Surrogate-model predictions

Al(111) on Mo2N(101) (anti-anatase structure) was studied in ML-estimated r²SCAN+rVV10 (remark: this method has passed no lab check, and failed one on pairs that react), where its separation work equals 3.12 J/m2.
Pnma HfSi(210) on Fm-3m Au(100) was studied in ML-estimated r²SCAN+rVV10, where its ideal work of separation (W_sep) equals 2.83 J/m2.
Within ML-estimated r²SCAN+rVV10, 1:2 ordered perovskite Ba3MgNb2O9(0001) grown on spinel Mg2GeO4(111) is found to have an ideal work of separation (W_sep) of 2.89 J/m2.
Within ML-estimated r²SCAN+rVV10, P21/m Pt6Si5(001) on R-3m GeSb2Te4(0001) (remark: this method failed a lab check: work of separation) is found to have an ideal work of separation (W_sep) of 1.16 J/m2.